Values estimated by a neural network for real and hypothetical materials (not first-principles results)

[ML-r²SCAN+rVV10] CrTe2Tl (space group P-3m1, no. 164), (0001) facet: work function = 3.25 eV
[ML-r2SCAN meta-GGA] PbPdSi (space group P2_13, no. 198), (111) facet: work function = 4.21 eV